Machine-learning estimates, not calculations

{"formula": "monoclinic Ga2O3", "case": "1NN complex of the N interstitial with a vacancy on the Ga sublattice", "xc": "estimated HSE06", "remark": "shallow levels aren't counted", "transition level above valence band (+1/0) [eV]": 1.58}
{"formula": "cuprite (Cu2O)", "case": "interstitial Co atom as a nearest neighbour of substitutional Y on the Cu site", "xc": "ML-predicted HSE06", "remark": "shallow levels aren't counted", "E(+1/0) − E_VBM [eV]": 1.78}
{"formula": "wurtzite GaN", "case": "substitutional P on the N site in the first coordination shell of the Te-on-N substitution", "xc": "ML-predicted HSE06", "remark": "shallow levels aren't counted", "transition level for +3/+2 relative to the VBM [eV]": 0.43}
{"formula": "monoclinic HfO2", "case": "Nb_Hf-Hf_i pair", "xc": "ML-HSE06", "remark": "shallow levels aren't counted", "+2/+1 charge-state transition energy above the VBM [eV]": 4.11}
{"formula": "θ-Al2O3", "case": "W_Al substitutional defect in the first coordination shell of Cl substituting for O", "xc": "estimated HSE06", "remark": "shallow levels aren't counted", "-1/-2 thermodynamic level (from VBM) [eV]": 6.54}
{"formula": "anatase TiO2", "case": "La_Ti substitutional defect in the first coordination shell of Ni substituting for Ti", "xc": "ML-estimated HSE06", "remark": "shallow levels aren't counted", "transition level above valence band (+2/+1) [eV]": 0.66}
{"formula": "ceria (CeO2)", "sg": "Fm-3m", "case": "Ta substituting for Ce next to a W atom occupying a Ce site", "xc": "estimated HSE06", "remark": "shallow levels aren't counted", "(+3/+2) level measured from the valence band maximum [eV]": 2.74}
{"formula": "monoclinic ZrO2", "case": "K-on-Zr substitution in the first coordination shell of F at a site normally held by O", "xc": "ML-HSE06", "remark": "shallow levels aren't counted", "transition level for +1/0 relative to the VBM [eV]": 0.85}
{"formula": "4H-SiC", "case": "complex of Ge at a Si site and an extra, interstitial Ni atom", "xc": "ML-HSE06", "remark": "shallow levels aren't counted", "0/-1 level relative to the VBM [eV]": 3.01}
{"formula": "hexagonal La2O3", "case": "complex of a Ga_O substitution and Si at a La site", "xc": "ML-HSE06", "remark": "shallow levels aren't counted", "transition level above valence band (+2/+1) [eV]": 3.03}
{"formula": "Si-I", "case": "Al at a site normally held by Si and the Ag-on-Si substitution on neighbouring sites", "xc": "estimated HSE06", "remark": "shallow levels aren't counted", "0/-1 thermodynamic level (from VBM) [eV]": 0.62}
{"formula": "SiGe, ordered as zinc blende (the real alloy is random)", "case": "Sc_Si substitution beside a Co_Si substitution", "xc": "estimated HSE06", "remark": "shallow levels aren't counted", "thermodynamic charge transition level (0/-1) from the valence band [eV]": 0.28}